Machine-learning estimates for possibly hypothetical materials:

ML-r²SCAN shifted to the HSE06 gap + SOC run on K2TeF6 [P-31m, trigonal] finished: direct absorption at 589 nm = 0.0 per μm